Compound  Space group  Functional  Estimated VBM–CBM gap [eV]
AlIrO₃  C2/m  ML-HSE06  3.35